# Neural-network predictions

ML-r2SCAN run on HfPd2Ga2 in Pmmn, #59 finished: luminous transmittance T_lum for a 10 nm thin film = 28.1 %
ML-r²SCAN, against HSE06's band edges run on KSc(CO3)2 in R-3, F on C's site finished: distance of the deepest charge transition level from the closer band edge = 2.56 eV
ML-r2SCAN run on caesium tetrafluoroaluminate in C2/c, #15 finished: estimated lowest direct bandgap including spin-orbit interaction = 7.75 eV
ML-r²SCAN shifted to the HSE06 gap run on K2NaMg2H7 in I4/mmm, #139 finished: refractive index at 589 nm (E ⊥ c) = 1.77